Machine-learning estimates, not calculations

Task: estimate the estimated r2SCAN+rVV10 result for V(110) in contact with rutile-structured SiO2(110) (remark: this method failed a lab check: a work of adhesion's change between two substrates).
Answer: work of separation 2.11 J/m²

Q: What does estimated r2SCAN+rVV10 give for P63/mmc Ti2AlN(0001) on P6/mmm MgB2(10-10)?
A: The work of separation is 5.63 J/m².

Q: What does estimated r2SCAN+rVV10 give for Rh(001) on N-ended Ti3AlN(111) (antiperovskite structure) (remark: this method has passed no lab check, and failed one on pairs that react)?
A: The work of separation is 4.65 J/m².

Q: What does estimated r2SCAN+rVV10 give for Im-3m W(100) on top of R-3m YOF(0001) (remark: this method failed a lab check: work of separation)?
A: The work of separation is 1.14 J/m².

Task: estimate the estimated r2SCAN+rVV10 result for I4/mcm Mo5Ge3(100) on top of Pca21 HfO2(100) (remark: this method failed a lab check: work of separation).
Answer: work of separation 1.57 J/m²

Task: estimate the estimated r2SCAN+rVV10 result for P63/mmc Er(10-10) on top of P4mm BaTiO3(100) (remark: this method failed a lab check: work of separation).
Answer: work of separation 3.07 J/m²

Task: estimate the estimated r2SCAN+rVV10 result for R-3c TeO3(01-12) on top of P63mc ZnO(10-10).
Answer: work of separation 1.65 J/m²

Q: What does estimated r2SCAN+rVV10 give for Fm-3m TiC(100) on top of P63/mmc LiO(0001) (remark: this method failed a lab check: work of separation)?
A: The work of separation is 1.08 J/m².